Surrogate-model predictions

Calculations on Ge replacing a Zn atom beside Ag at a Zn site in wurtzite ZnO with estimated HSE06 yield an energy released by the reaction Ag_Zn(0) + Ge_Zn(+2) → Ag_Zn–Ge_Zn(+2) of 0.35 eV. With estimated HSE06, we obtain for an extra, interstitial Mn atom beside Sn at a Ga site in wurtzite GaN a binding energy (positive if they attract) (Sn_Ga(+1) + Mn_i(+3) → Sn_Ga–Mn_i(+4)) of -1.74 eV.